Estimates for ideal, clean interfaces

When Ti$_{2}$O(0001) [P$\bar{3}$m1] on top of SrCl$_{2}$(111) [Fm$\bar{3}$m] is calculated with surrogate r2SCAN+rVV10 (remark: this method failed a lab check: work of separation), the separation work is 0.81 J/m^2. When CuInSe$_{2}$(110) [I$\bar{4}$2d] on top of ZnGeAs$_{2}$(110) [I$\bar{4}$2d] is calculated with surrogate r2SCAN+rVV10, the separation work is 1.33 J/m^2. We ran surrogate r2SCAN+rVV10 on Fd-3m Bi2Ir2O7(110) on C2/m Ta2Te3(20-1) and found that its separation work is 0.81 J/m^2. We ran surrogate r2SCAN+rVV10 on I4/mcm Cr5B3(001) on Cmc21 Ca3Ti2O7(100) (remark: this method failed a lab check: work of separation) and found that its separation work is 1.93 J/m^2. When RuAl(110) [Pm$\bar{3}$m] on top of Ti$_{3}$InN(111) [Pm$\bar{3}$m] is calculated with surrogate r2SCAN+rVV10, the separation work is 4.45 J/m^2. We ran surrogate r2SCAN+rVV10 on P63/mcm Hf5Ge3(10-10) on P63/mcm Zr5Ge3(10-10) and found that its separation work is 4.58 J/m^2. When P63/mmc PtSb(10-11) on P63/mmc Zr(10-10) is calculated with surrogate r2SCAN+rVV10, the separation work is 3.85 J/m^2. When P63/mmc NiSb(10-11) on P-3m1 MgBr2(0001) is calculated with surrogate r2SCAN+rVV10 (remark: this method failed a lab check: work of separation), the separation work is 0.39 J/m^2.